Machine-learning estimates for materials that may not exist (not first-principles results).

* (041)-oriented Co5Cu7 surface (Cmmm): ML-r2SCAN work function 4.7 eV
* (110)-oriented Zr2PdSn3 surface (P-4m2): ML-r²SCAN+rVV10 work function 4.3 eV